Surrogate-model predictions

formula  method  remark  W_sep [J m-2]
NiGe(001) (Pnma) on a TaTe4(100) (P4/mcc) substrate  ML-predicted r2SCAN+rVV10  -  0.82
Zr2InN(0001) (P63/mmc) on a Xe(111) (Fm-3m) substrate  ML-predicted r2SCAN+rVV10  this method failed a lab check: work of separation  0.25
P63/mcm Zr5Al3C(10-10) on I4/mmm ZrAl3(001)  ML-predicted r2SCAN+rVV10  -  3.3
Ir3Si4(100) (Pnma) on an YPt3(100) (Pm-3m) substrate  ML-predicted r2SCAN+rVV10  -  4.59
P-6m2 TaN(10-11) on P42/mnm TaO2(100)  ML-predicted r2SCAN+rVV10  -  2.7
Zr5Si3(0001) (P63/mcm) on a TbZn(111) (Pm-3m) substrate  ML-predicted r2SCAN+rVV10  -  2.9
Al(110) (Fm-3m) on a Fe3Al(100) (Fm-3m) substrate  ML-predicted r2SCAN+rVV10  -  3.82
Ti3SiC2(10-12) (P63/mmc) on a Pt(100) (Fm-3m) substrate  ML-predicted r2SCAN+rVV10  -  4.78
P213 CoSi(100) on P6/mmm YB2(10-11)  ML-predicted r2SCAN+rVV10  -  2.86
Zn(0001) (P63/mmc) on a Ti8Se3(001) (C2/m) substrate  ML-predicted r2SCAN+rVV10  -  2.12
Ca2Sn(100) (Pnma) on a SiO2(001) (I-42d) substrate  ML-predicted r2SCAN+rVV10  -  2.74
TaB2(10-11) (P6/mmm) on a K2Se(110) (Fm-3m) substrate  ML-predicted r2SCAN+rVV10  this method failed a lab check: work of separation  0.79
WB2(0001) (P63/mmc) on a Cu3Al(001) (Pmmn) substrate  ML-predicted r2SCAN+rVV10  -  4.26
TaN(10-10) (P-6m2) on a FeAl3Si2(001) (Pbcn) substrate  ML-predicted r2SCAN+rVV10  -  3.04
Pm-3m YMg(100) on Pm-3m LaMg(100)  ML-predicted r2SCAN+rVV10  -  2.2
Fd-3m TiW(110) [bcc (110)] on Fm-3m Ag(111)  ML-predicted r2SCAN+rVV10  -  2.89
CuAu3(100) (Pm-3m) on a MnO(100) (Fm-3m) substrate  ML-predicted r2SCAN+rVV10  this method failed a lab check: work of separation  1.28
P-6m2 ZrTe(10-11) on P63mc CdSe(11-20)  ML-predicted r2SCAN+rVV10  this method failed a lab check: work of separation  1.43
Cmcm TaB(010) on Cmce Ba5Sb4(100)  ML-predicted r2SCAN+rVV10  this method failed a lab check: work of separation  2.32
MoSi2(101) (I4/mmm) on a HfH2(101) (I4/mmm) substrate  ML-predicted r2SCAN+rVV10  -  2.91
TaB(111) (Cmcm) on a TaSb2(10-1) (C2/m) substrate  ML-predicted r2SCAN+rVV10  -  1.94
P6/mmm TiB2(10-11) on Pm-3m HoHg(110)  ML-predicted r2SCAN+rVV10  -  2.61
Pm-3m TbMg(110) on Fm-3m CoSi2(110)  ML-predicted r2SCAN+rVV10  -  3.24
Im-3m Na(100) on I4/mmm TaNi2(112)  ML-predicted r2SCAN+rVV10  -  1.29